Output of a DFT surrogate for materials that may not exist (not first-principles results):

With ML-DFT-r2SCAN, we obtain for the crystalline Ti3Ag/amorphous ZrO2 interface, with 2 interfacial O atoms per nm² (remark: a learned potential made the glass) an unrelaxed W_sep of 4.32 J/m^2.
With an ML model of a dielectric-dependent hybrid + spin-orbit coupling, we obtain for β-(InxGa1−x)2O3 (x = 0.25)/β-(AlxGa1−x)2O3 (x = 0.625) on a (010) β-AlGaO3 substrate (remark: this method failed a lab check) an Ev(β-In0.5Ga1.5O3) - Ev(β-Al1.25Ga0.75O3) of 0.19 eV.
With ML-r2SCAN+rVV10, we obtain for the LaB6(111) (calcium hexaboride type)–Fe(110) interface (remark: this method failed a lab check) a W_sep of 2.92 J/m^2.
With ML-DFT-r2SCAN, we obtain for Li6Br3Cl2 (space group P21/c) a Tr(κL)/3 of the isotopically pure material at 300 K (BTE, r2SCAN functional) of 0.86 W/(m K).
With ML-r2SCAN with HSE06 band edges, we obtain for boron at an interstitial site (B_i) in monoclinic ZrF4 (space group P21/c, monoclinic) (in the growth that favours it most) (remark: further charges may be stable) a defect formation energy with EF halfway between the VBM and CBM of -2.10 eV.
Calculations on a rhombohedral RhNiCuCaF12(11-26) slab (space group R-3, rhombohedral) (from the bulk band edges) with ML-DFT-r2SCAN yield a valence band maximum below the vacuum level of 8.74 eV.
Calculations on Ge-Sc-O glass (cation ratio Ge:Sc = 58:42) with ML-r2SCAN with HSE06's shift (remark: a learned potential made the glass; this method failed a lab check) yield an estimated band gap energy by the Tauc method of 4.91 eV.
Calculations on orthorhombic MnYKS3 (space group Cmcm, orthorhombic) with ML-r2SCAN+rVV10 yield an electron effective mass of 2.58 mₑ.
Calculations on In-Si-Zn-O glass (cation ratio In:Si:Zn = 51:27:22) with ML-r2SCAN+rVV10 (remark: a learned potential made the glass) yield a mass per unit volume of 5.39 g/cc.
Calculations on rhombohedral MgNi2Sr (space group R-3m, rhombohedral) with ML-DFT-r2SCAN yield an elastic shear modulus of 26.6 GPa.
With ML-r2SCAN+rVV10, we obtain for monoclinic HgLuO2Cl (space group P21/m, monoclinic) an electron effective mass of 0.49 mₑ.
With ML-r2SCAN+rVV10, we obtain for rhombohedral In5MgGeSb3Te5 (space group R3m, rhombohedral) a bulk modulus of 34.5 GPa.